Neural-network predictions for materials that may not exist (not simulated directly).

formula	symmetry	system	functional	result
(0001)-oriented Hf5GaCoAu3 surface	P-31m	-	ML-RPBE	*OH adsorption energy ΔE from RPBE -1.75 eV
La4Zn2S	C2/m	(201) surface	ML-RPBE	DFT (RPBE) adsorption energy for H* -0.74 eV
(010)-oriented KBiTeSe surface	Pc	-	ML-RPBE	DFT (RPBE) adsorption energy for H* 0.79 eV
(021)-oriented Fe3Ir5 surface	Cmmm	-	ML-BEEF-vdW, on RPBE's structures	adsorption energy ΔE_ads of CO calculated with the BEEF-vdW functional -2.03 eV